Rough figures, taken from calculations and perturbed at random.

In the case of a substitutional titanium impurity at the zirconium site adjacent to a substitutional scandium impurity at the zirconium site in monoclinic ZrO2 (P21/c, monoclinic), the lowest energy found relative to the nearest-neighbour configuration for defects 4.56 Å apart in charge state -1 from approximate DFT-r2SCAN is 0.17 eV.
For reference, the approximate DFT-r2SCAN lowest energy found relative to the nearest-neighbour configuration for defects 4.98 Å apart in charge state +2 for an oxygen vacancy defect adjacent to a substitutional zirconium impurity at the hafnium site in monoclinic HfO2 is about -0.15 eV.
The approximate DFT-r2SCAN result for the lowest energy found relative to the nearest-neighbour configuration for defects 4.18 Å apart in charge state -4 of a substitutional strontium impurity at the hafnium site adjacent to a substitutional carbon impurity at the oxygen site in polar orthorhombic HfO2 (Pca21, orthorhombic) is about -0.91 eV.
Q: What is the approximate DFT-r2SCAN lowest energy found relative to the nearest-neighbour configuration for defects 5.68 Å apart in charge state -2 for indium at a substitutional site adjacent to boron at a substitutional site in Ge? A: about -0.19 eV.
In this work, the lowest energy found relative to the nearest-neighbour configuration for defects 4.92 Å apart in charge state +2 for a substitutional fluorine impurity at the oxygen site adjacent to a substitutional fluorine impurity at the oxygen site in zircon-type ZrSiO4 at the approximate DFT-r2SCAN level is -0.21 eV.
The lowest energy found relative to the nearest-neighbour configuration for defects 4.5 Å apart in charge state +2 for Ge on Ga's site next to Ge on Ga's site in wurtzite GaN (P63mc), according to approximate DFT-r2SCAN, is about -0.22 eV.
For the lowest energy found relative to the nearest-neighbour configuration for defects 4.54 Å apart in charge state -1 for a substitutional tin impurity at the hafnium site adjacent to a substitutional lutetium impurity at the hafnium site in m-HfO2, the approximate DFT-r2SCAN value is 0.2 eV.
With the approximate DFT-r2SCAN functional, the lowest energy found relative to the nearest-neighbour configuration for defects 2.52 Å apart in charge state 0 for silicon at a substitutional site adjacent to silicon at a substitutional site in cubic diamond (C) works out to about -3.17 eV.
Evaluating the lowest energy found relative to the nearest-neighbour configuration for defects 3.87 Å apart in charge state -2 for a vacancy of O next to a vacancy of Ti in anatase TiO2 (I41/amd) with approximate DFT-r2SCAN gives 0.98 eV.
